Estimates from a network trained on simulations for real and hypothetical materials (not first-principles results).

ML-r2SCAN+rVV10 with HSE06 band edges predicts that P4132 Nb3Al2C(100) on F-43m ZnTe(100) (remark: this method failed a lab check) has an electron injection barrier of 1.25 eV.
ML-r2SCAN gives Ca2Lu3Mg21Ag10B6Pt18 [R3m] an enthalpy of formation of -0.65 eV per atom.
ML-r2SCAN gives LaYMo2C3(110) [I4/mmm] an electron work function of 3.11 eV.
ML-r2SCAN predicts that amorphous 61Al2O3·20La2O3·19B2O3 (remark: a learned potential made the glass) has a total dielectric constant (electronic + ionic) of 11.0.
ML-r2SCAN+rVV10 predicts that Si-terminated A15-structured Mo3Si(110) covered by Fe(110) (remark: this method failed a lab check) has a work of separation of 4.09 J/m^2.
ML-r2SCAN+rVV10 with HSE06 band edges predicts that F-43m GaN(110) on P42/nmc HfO2(001) has a barrier height for holes going from GaN to HfO2 of 1.84 eV.
ML-r2SCAN+rVV10 gives amorphous W76Ag12Hf12 oxide (remark: a learned potential made the glass) a mass per unit volume of 6.07 g/cm³.
ML-r2SCAN gives Rb2AuH3 [C2/c] a predicted electronic band gap of 1.91 eV.
ML-DD-RSH-CAM predicts that a vacancy on the silver sublattice (VAg) in BaAgScSeS2 [Cmcm] (remark: further charges may be stable) has an acceptor ionization energy (0/-) of 0.04 eV.
ML-r2SCAN+U+rVV10 predicts that FeZr3F15 [P1] (remark: without LO-TO splitting) has a highest phonon wavenumber at q = 0 (without LO–TO splitting) of 671 cm^-1.
ML-HSE06 + spin-orbit coupling predicts that In0.25Ga0.75As/In0.5625Ga0.4375P on InP(001) (remark: this method failed a lab check) has a barrier height for electrons going from In0.25Ga0.75As to In0.5625Ga0.4375P of 0.41 eV.
ML-r2SCAN+rVV10 predicts that cubic perovskite-structured KMgF3(110) covered by Os(0001) (remark: this method failed a lab check) has a work of separation of 0.62 J/m^2.